Properties predicted by machine learning for materials that may not exist.

Task: estimate the ML-r2SCAN+rVV10 result for VH2(110) covered by NbP(103).
Answer: work function difference (film minus the substrate) 1.24 eV

Q: What does ML-r2SCAN+rVV10 give for PtTe2(0001) covered by CuS(0001)?
A: The work function difference (film minus the substrate) is -0.83 eV.

Task: estimate the ML-r2SCAN+rVV10 result for Pmmn Cu3Ge(100) on P4/nmm ZrSiSe(001).
Answer: work function difference (film minus the substrate) 0.00 eV

Q: What does ML-r2SCAN+rVV10 give for LaNi2(111) covered by TaN(10-11) (P-6m2)?
A: The work function difference (film minus the substrate) is 0.91 eV.

Q: What does ML-r2SCAN+rVV10 give for P41212 Ti5Si4(001) on Fm-3m CoSi2(110)?
A: The work function difference (film minus the substrate) is -1.14 eV.

Task: estimate the ML-r2SCAN+rVV10 result for I41md TaP(001) on Im-3m W(100), fit 2.
Answer: work function difference (film minus the substrate) 0.16 eV

Task: estimate the ML-r2SCAN+rVV10 result for LaPt2(111) covered by Na(100).
Answer: work function difference (film minus the substrate) -1.19 eV

Q: What does ML-r2SCAN+rVV10 give for W5Ge3(110) (I4/mcm) covered by Pt(111)?
A: The work function difference (film minus the substrate) is 1.24 eV.

Q: What does ML-r2SCAN+rVV10 give for Ti2AlN(0001) covered by δ-NbN(100)?
A: The work function difference (film minus the substrate) is -1.76 eV.

Q: What does ML-r2SCAN+rVV10 give for P-421c Pd4S(001) on P63/mmc Nb2GaC(0001)?
A: The work function difference (film minus the substrate) is 0.00 eV.

Task: estimate the ML-r2SCAN+rVV10 result for YbHg(100) covered by Na(110).
Answer: work function difference (film minus the substrate) -0.79 eV

Task: estimate the ML-r2SCAN+rVV10 result for Nb2Se(100) covered by Sn(100).
Answer: work function difference (film minus the substrate) 0.13 eV

Task: estimate the ML-r2SCAN+rVV10 result for tetragonal YSi2(103) covered by W2B(001).
Answer: work function difference (film minus the substrate) 0.83 eV

Q: What does ML-r2SCAN+rVV10 give for FePt(001) covered by Ta2N(0001)?
A: The work function difference (film minus the substrate) is 0.08 eV.

Task: estimate the ML-r2SCAN+rVV10 result for TaN(11-20) (P-62m) covered by ScB12(100).
Answer: work function difference (film minus the substrate) -1.10 eV

Task: estimate the ML-r2SCAN+rVV10 result for Im-3m Na(110) on C2/m TaTe2(20-1).
Answer: work function difference (film minus the substrate) -2.11 eV

Task: estimate the ML-r2SCAN+rVV10 result for Ti2AlN(0001) covered by Na(100).
Answer: work function difference (film minus the substrate) -2.25 eV

Q: What does ML-r2SCAN+rVV10 give for Ta2C(0001) covered by Rh(111)?
A: The work function difference (film minus the substrate) is 0.16 eV.

Q: What does ML-r2SCAN+rVV10 give for Sr(0001) covered by Sb(0001)?
A: The work function difference (film minus the substrate) is 1.45 eV.

Q: What does ML-r2SCAN+rVV10 give for LaMg(110) covered by LaRu2(100)?
A: The work function difference (film minus the substrate) is 0.36 eV.

Q: What does ML-r2SCAN+rVV10 give for P63/mmc Mg(0001) on Cmcm ScGe2(001)?
A: The work function difference (film minus the substrate) is -0.44 eV.

Task: estimate the ML-r2SCAN+rVV10 result for Ta2Si(112) covered by ZrC(100).
Answer: work function difference (film minus the substrate) 0.15 eV

Task: estimate the ML-r2SCAN+rVV10 result for ScPd3(100) covered by Ir3Si4(100).
Answer: work function difference (film minus the substrate) -0.05 eV

Q: What does ML-r2SCAN+rVV10 give for Ta2GaC(0001) covered by fcc Co(111)?
A: The work function difference (film minus the substrate) is 0.17 eV.